Estimated by a model fitted to DFT

ML-predicted r2SCAN+rVV10 gives a film of tetragonal Zr₃Ge(100) on cubic CoSi₂(110) an ideal work of separation (W_sep) of 4.21 J m⁻². ML-predicted r2SCAN+rVV10 predicts that a film of rhombohedral Ni₃S₂(011̄2) on cubic RbCl(110) (remark: this method failed a lab check: work of separation) has an ideal work of separation (W_sep) of 0.69 J m⁻². ML-predicted r2SCAN+rVV10 predicts that a film of orthorhombic Co₂Si(101) on fcc Co(111) has an ideal work of separation (W_sep) of 4.5 J m⁻². ML-predicted r2SCAN+rVV10 gives a film of hexagonal WC(101̄1) on hexagonal Ru(0001) an ideal work of separation (W_sep) of 4.92 J m⁻². ML-predicted r2SCAN+rVV10 predicts that a film of tetragonal ZrH₂(101) on hexagonal BeO(101̄0) (remark: this method failed a lab check: work of separation) has an ideal work of separation (W_sep) of 0.89 J m⁻². ML-predicted r2SCAN+rVV10 gives I4/mmm In(110) on Fm-3m ScS(100) an ideal work of separation (W_sep) of 0.83 J m⁻². ML-predicted r2SCAN+rVV10 predicts that a film of tetragonal FePt(001) on rhombohedral LaAlO₃(011̄2) (remark: this method failed a lab check: work of separation) has an ideal work of separation (W_sep) of 1.58 J m⁻². ML-predicted r2SCAN+rVV10 predicts that Cmcm BaPd(010) on Cmcm NbB(111) has an ideal work of separation (W_sep) of 1.53 J m⁻². ML-predicted r2SCAN+rVV10 gives a film of hexagonal Zr(101̄1) on fcc Ni(100) an ideal work of separation (W_sep) of 4.66 J m⁻². ML-predicted r2SCAN+rVV10 gives a film of A15 Nb₃Te(110) on rock-salt NdN(100) (remark: this method failed a lab check: work of separation) an ideal work of separation (W_sep) of 2.49 J m⁻². ML-predicted r2SCAN+rVV10 predicts that a film of hexagonal Zr₃Al₃C₅(0001) on monoclinic ZnWO₄(110) (remark: this method failed a lab check: work of separation) has an ideal work of separation (W_sep) of 2.7 J m⁻². ML-predicted r2SCAN+rVV10 gives P4/nmm LaOF(100) on R-3m CuGaO2(01-12) an ideal work of separation (W_sep) of 0.84 J m⁻². ML-predicted r2SCAN+rVV10 predicts that a film of tetragonal PbClF(001) on trirutile ZnSb₂O₆(100) has an ideal work of separation (W_sep) of 0.38 J m⁻². ML-predicted r2SCAN+rVV10 predicts that Pnma Ru2Si(001) on Pnma Sr2Sn(001) (remark: this method failed a lab check: work of separation) has an ideal work of separation (W_sep) of 1.97 J m⁻². ML-predicted r2SCAN+rVV10 predicts that P63/mmc TiSe(10-10) on Fm-3m Co2MnGa(110) has an ideal work of separation (W_sep) of 2.07 J m⁻². ML-predicted r2SCAN+rVV10 predicts that a film of α-Pt₂Si(112) on monoclinic Pt₃Si(101̄) has an ideal work of separation (W_sep) of 3.02 J m⁻².